Estimates, from a fitted model

Columns: ML-estimated C44 [gigapascals]; ML-estimated linear expansion coefficient [10⁻⁶/K]
Rh3Ge is 92 11
Sm0.6Y0.4 is 21.5 12
Ni3.04Al0.88Lu0.004Ta0.076 is 126 12
Li2MgSi is 34.9 20
Ti0.95Cr0.05C0.91 is 180 8
Zn2TeO4 is 23.4 12
Ni0.94Pd0.06Ru is 141 9
Sc0.7072Bi0.2357O is 29.2 12
K3Te4 is 7.9 32
Zn2Ge [Fm-3m] is 40.0 18
MgTa2Pb3O9 is 76 7.2
Zn0.74Fe0.09Co0.09Mg0.08Al2O4 is 142 6.7
Co2Rh is 118 12
Tl2PdBr6 [Fm-3m] is 10.6 35
Fe1.56Ni2.44 is 117 12
K3TlBr4 is 4.99 37